| Compound | Symmetry | Case | Method | Result |
|---|---|---|---|---|
| Hf3TiAl24CrW3 | P-62m | - | ML-r²SCAN | SOC-corrected formation energy -0.23 eV per atom |
| Ag3 Ga3 La4 O12 S8 | Pna2₁, #33 | - | ML-HSE | electronic polarisability 66.7 Å³ per formula unit |
| TiMnSi2 | Immm | - | ML-r²SCAN | largest local spin moment inside an integration sphere 1.92 μB |
| Ba3 O9 Pt2 Y1 | P-3m1, #164 | - | ML-r²SCAN | fraction of daylight transmitted by a 10-nm-thick film 82.9 % |
| O8 Sb2 Sr1 Y1 | F222, #22 | - | ML-r2SCAN+U | density-of-states mass of conduction electrons 3.8 m0 |
| Ba4 O11 Zr4 | P1, #1 | at 300 K | ML-r²SCAN | lattice thermal conductivity including grain-boundary scattering (100 nm grains) 1.91 W/m-K |
| Cu8GaZn4 | Pmm2 | - | ML-r²SCAN | SOC-corrected formation energy -0.05 eV per atom |
| MgHfAgAu | P4mm | - | ML-r²SCAN | ε2^inter(1 eV) 33.1 |
| Ag6 Ba2 Cd1 Se2 Sn1 Te6 | I-4c2, #120 | - | ML-r2SCAN+rVV10 | vib. free energy (100 K) 4.3 meV/atom |
| Cu1 Nb14 Pd29 Pt30 | P-3m1, #164 | - | ML-r²SCAN | Young's modulus 221 GPa |
| TlGa3(BO3)4 | R32 | - | ML-HSE | estimated direct band gap with SOC 3.50 eV |
| HfSiSnSe5 | P1 | at 300 K | ML-r²SCAN | percent of heat-carrying phonon scattering due to four-phonon processes 10.6 |
| Cu5 Ga1 Rh6 | P2/m, #10 | - | ML-r²SCAN | ρ_calc 10.8 g/cm^3 |
| Cl1 Ge2 Sb3 | C2/c, #15 | - | ML-r2SCAN+rVV10 | largest phonon band gap 12 cm⁻¹ |
| Al2 In1 O6 Ti1 | Pbcn, #60 | - | ML-r2SCAN+U | vib. free energy (200 K) 71.5 meV/atom |
| P4/mmm MnPt(001) on Fm-3m Ir2P(100), fit 2 | - | - | ML-r2SCAN+rVV10 | d_min (film–substrate) 2.59 Å |